These calculated values have been blurred a little, so none is exact

- rutile SnO2 (P42/mnm), nearest-neighbor pair of a Zn atom occupying a Sn site and Al substituting for Sn: approximate HSE06 (remark: the host may rearrange around Al_Sn–Zn_Sn(-1)) binding energy (positive if they attract) (Al_Sn(-1) + Zn_Sn(0) → Al_Sn–Zn_Sn(-1)) 0.99 eV
- alpha-Al2O3 (R-3c), nearest-neighbour configuration of the C-on-Al substitution and an interstitial O atom: approximate HSE06 pair binding energy at total charge -1 3.66 eV
- wurtzite GaN, nearest-neighbour pair of substitutional Be on the Ga site and an interstitial F atom: approximate HSE06 (remark: Be_Ga–F_i can rearrange into a lower defect; F_i can rearrange into a lower defect) charge-conserving binding energy for Be_Ga(-1) + F_i(0) → Be_Ga–F_i(-1) 0.71 eV
- rock-salt MgO, B substituting for Mg next to substitutional Na on the Mg sublattice: approximate HSE06 neutral-state association energy 6.3 eV
- alpha-quartz SiO2 (P3221), F on O's site next to P on Si's site: approximate HSE06 defect-pair binding energy for F_O(-1) + P_Si(+1) → F_O–P_Si(0) 3.14 eV
- monoclinic ZrO2 (P21/c), Ti substituting for Zr adjacent to the O_i defect: approximate HSE06 defect-pair binding energy for Ti_Zr(0) + O_i(0) → Ti_Zr–O_i(0) -0.2 eV
- zinc-blende InP, nearest-neighbour configuration of the Si_In substitutional defect and an empty P lattice site: approximate HSE06 binding energy of the +1 complex 0.19 eV
- c-In2O3, N substituting for O next to C on the O sublattice: approximate HSE06 (remark: C_O–N_O(+5) may not be converged; C_O(+6) may not be converged; N_O(+5) may not be converged) complex binding energy with E_F at the host's own trapped hole's level -3.01 eV
- monoclinic HfO2 (P21/c), Ti at a site normally held by Hf adjacent to the V_O defect: approximate HSE06 binding energy (positive if they attract) (Ti_Hf(-1) + v_O(+1) → Ti_Hf–v_O(0)) 1.06 eV
- hexagonal BN, C_B substitutional defect immediately neighbouring a vacancy on the N sublattice: approximate HSE06 (remark: C_B–v_N can rearrange into a lower defect) neutral complex dissociation energy 2.15 eV
- Hf0.5Zr0.5O2 in hafnia's polar orthorhombic form, with Hf and Zr in alternate (001) planes, Al at a site normally held by Hf adjacent to Y occupying one Zr site: approximate HSE06 (remark: the host may rearrange around Al_Hf–Y_Zr(0)) complex binding energy for total charge 0 1.09 eV
- silicon, B on Si's site next to interstitial Ni: approximate HSE06 equilibrium binding energy at the valence band's top 0.65 eV
- wurtzite AlN (P63mc), substitutional C on the N sublattice paired with a Mg atom occupying an Al site: approximate HSE06 (remark: C_N–Mg_Al(+4) can rearrange into a lower defect; C_N–Mg_Al(+4) may not be converged; C_N(+4) may not be converged) energy released by the reaction C_N(+4) + Mg_Al(0) → C_N–Mg_Al(+4) 2.71 eV
- cuprite (Cu2O), sodium at a copper site paired with a copper vacancy: approximate HSE06 (remark: the host may rearrange around v_Cu(0)) binding energy of the neutral pair 0.3 eV
- zinc-blende GaAs (F-43m), In on Ga's site next to interstitial Li: approximate HSE06 binding energy for E_F pinned at the conduction band's bottom -0.15 eV
- diamond-cubic Ge (Fd-3m), first-neighbour pair formed by As on the Ge sublattice and a single In atom replacing Ge: approximate HSE06 complex binding energy, As_Ge(+1) + In_Ge(-1) → As_Ge–In_Ge(0) 0.27 eV
- 4H-SiC, O on C's site next to interstitial H: approximate HSE06 neutral binding energy 2.11 eV
- quartz-type GeO2, nearest-neighbour configuration of Hf at a site normally held by Ge and Y at a site normally held by Ge: approximate HSE06 (remark: Hf_Ge–Y_Ge(0) is lower with its parts further apart; Y_Ge can rearrange into a lower defect) association energy for Hf_Ge(0) + Y_Ge(0) → Hf_Ge–Y_Ge(0) 0.41 eV
- monoclinic Ga2O3, In substituting for Ga and one Si atom in place of a host Ga atom on neighbouring sites: approximate HSE06 Fermi-level-dependent binding energy at the conduction band's bottom 0.01 eV
- rhombohedral LaAlO3, Mg on the Al sublattice with the O vacancy as its nearest neighbour: approximate HSE06 binding energy (positive if they attract) (Mg_Al(-1) + v_O(+1) → Mg_Al–v_O(0)) 0.17 eV
- anatase TiO2, nearest-neighbour pair of N substituting for O and the Y-on-Ti substitution: approximate HSE06 (remark: N_O–Y_Ti(+6) may not be converged; the host may rearrange around N_O–Y_Ti(+6); the host may rearrange around N_O(+7); N_O(+7) may not be converged) binding energy of the complex formed via N_O(+7) + Y_Ti(-1) → N_O–Y_Ti(+6) 0.16 eV
- bulk 2H-MoS2, first-neighbour pair formed by the H_i defect and W at a site normally held by Mo: approximate HSE06 binding energy associated with W_Mo(0) + H_i(-1) → W_Mo–H_i(-1) -0.17 eV
- zinc-blende AlAs (F-43m), Te on As's site next to interstitial H: approximate HSE06 binding energy with pair and constituents neutral 2.12 eV
- hexagonal La2O3 (P-3m1), Hf_La-Sr_La pair: approximate HSE06 energy gain upon Hf_La(-1) + Sr_La(-1) → Hf_La–Sr_La(-2) 0.11 eV
- wurtzite ZnO (P63mc), Cu_Zn-N_O complex: approximate HSE06 (remark: the host may rearrange around N_O(+3)) charge-conserving binding energy for Cu_Zn(0) + N_O(+3) → Cu_Zn–N_O(+3) 1.28 eV
- diamond (C), Si on C's site next to a vacancy of C: approximate HSE06 energy lowering upon pairing, Si_C(0) + v_C(0) → Si_C–v_C(0) 4.98 eV
- zinc-blende GaP, Si_Ga-Te_P complex: approximate HSE06 binding energy of the 0 complex 1.17 eV
- zircon, ZrSiO4, complex of P occupying one Si site and N occupying one O site at nearest-neighbour separation: approximate HSE06 charge-conserving binding energy for N_O(+1) + P_Si(+1) → N_O–P_Si(+2) -0.24 eV
- zinc-blende CdTe (F-43m), Na_Cd-P_Te pair: approximate HSE06 (remark: the host may rearrange around Na_Cd–P_Te(+2); the host may rearrange around P_Te(+1)) equilibrium binding energy at the valence band's top 0.71 eV
- hafnon (HfSiO4), B substituting for Si next to Si at a Hf site: approximate HSE06 binding energy (positive if they attract) (B_Si(-1) + Si_Hf(-1) → B_Si–Si_Hf(-2)) 0.49 eV